Surrogate-model predictions

{"formula": "cubic LaPb₃(111) on bcc Ta(110)", "xc": "surrogate r2SCAN+rVV10", "work of separation [J/m²]": 2.59}
{"formula": "P42/mnm MgSb2O6(001) on Fm-3m MgS(100)", "xc": "surrogate r2SCAN+rVV10", "work of separation [J/m²]": 1.12}
{"formula": "hexagonal WC(101̄0) on cubic LaN(100)", "xc": "surrogate r2SCAN+rVV10", "remark": "this method failed a lab check: work of separation", "work of separation [J/m²]": 1.77}
{"formula": "hexagonal CdSe(112̄0) on cubic BeSe(100)", "xc": "surrogate r2SCAN+rVV10", "work of separation [J/m²]": 0.92}
{"formula": "bcc Cs(111) on α-Ga(001)", "xc": "surrogate r2SCAN+rVV10", "work of separation [J/m²]": 0.97}
{"formula": "trigonal BaSb₂O₆(101̄2) on orthorhombic BaCO₃(101)", "xc": "surrogate r2SCAN+rVV10", "work of separation [J/m²]": 1.04}
{"formula": "cubic Mo₃Ga(110) on bcc Mo(100)", "xc": "surrogate r2SCAN+rVV10", "work of separation [J/m²]": 5.41}
{"formula": "TiN(001) in contact with B-ended YB₂(0001)", "xc": "surrogate r2SCAN+rVV10", "remark": "this method has passed no lab check, and failed one on pairs that react", "work of separation [J/m²]": 3.31}
{"formula": "cubic CoAl(110) on L-Mg₂NF(001)", "xc": "surrogate r2SCAN+rVV10", "remark": "this method failed a lab check: work of separation", "work of separation [J/m²]": 1.37}
{"formula": "cubic Ir(110) on rhombohedral LiRhO₂(101̄4)", "xc": "surrogate r2SCAN+rVV10", "remark": "this method failed a lab check: work of separation", "work of separation [J/m²]": 2.72}
{"formula": "orthorhombic BeSiN₂(100) on orthorhombic Al₄CO₄(010)", "xc": "surrogate r2SCAN+rVV10", "work of separation [J/m²]": 2.29}
{"formula": "Al(001) on ZnF2(110) (rutile structure)", "xc": "surrogate r2SCAN+rVV10", "remark": "this method failed a lab check: a work of adhesion's change between two substrates", "work of separation [J/m²]": 0.64}